Learned estimates of DFT results for materials that may not exist (not first-principles results).

With ML-DFT-PBEsol, we obtain for hexagonal Ge1 Ho3 Si4 (P-62c, #190) (remark: 4f levels left out) an estimated band gap of 0.0 eV.

With ML-r2SCAN+rVV10, we obtain for triclinic C18H20Au2N8 (P-1, #2) an estimated band gap of 3.1 eV.